Neither calculated nor measured, every value below is a machine-learned model's estimate of what the named method would find. Some random noise has been added.

For the Si monovacancy next to F occupying one Ge site in SiGe, ordered as zinc blende (the real alloy is random), we find the surrogate HSE06 pair stabilization energy (energy saved by combining two neutral defects into a neutral complex) to be about 2.2 eV.
We consider the Pb(111)/Pb-ended tetragonal perovskite-type PbTiO3(100) junction incorporating 0.50 ML of O (remark: this method failed a lab check: a work of adhesion's change between two substrates), for which the surrogate r2SCAN+rVV10 relaxed work of adhesion is 0.43 J/m².
Density functional theory with surrogate r2SCAN puts the bulk-to-interface transfer energy (dopant energy at the best interface site minus that in the semiconductor) for the LaSe/Si(111) heterointerface hosting one C atom in place of a host Si atom (remark: an idealized interface) at -0.5 eV.
For interstitial B paired with one Pt atom in place of a host Y atom at nearest-neighbour distance in bixbyite Y2O3, the pair binding energy (energy of the isolated neutral defects minus that of the neutral pair) expected from surrogate HSE06 is 3.9 eV.
Within the surrogate r2SCAN+rVV10 approximation, the interfacial work of separation for a layer of Rh(111) on a substrate of rhombohedral perovskite-type LaAlO3(10-14) with 1.1e15 atoms/cm² of Cl sandwiched between them (remark: this method failed a lab check: a work of adhesion's change between two substrates) takes the value about 0.9 J/m².
If you need the work of separation after relaxation for the TiAl(101)/La2SiO5(-101) (X1 oxyorthosilicate structure) interface after the addition of 9.7 atoms/nm² of H (remark: not checked against measurements), surrogate r2SCAN gives 0.5 J/m2.
In the case of Al at a site normally held by Ge at the interface that Ge(111) forms with Lu3Si5 (remark: an idealized interface), the interface segregation energy (lowest-energy interface site minus semiconductor bulk site) from surrogate r2SCAN is -0.5 eV.
The value we adopt for the surrogate HSE06 association energy (energy released on pairing, with all species neutral) of a single Be atom replacing Ge adjacent to the Hf-on-Ge substitution in SiGe (F-43m) is 0.2 eV.
The binding energy (energy released when two neutral defects form a neutral pair) obtained with surrogate HSE06 for interstitial Fe and Ni occupying one Ge site on neighbouring sites in germanium is 1.9 eV.
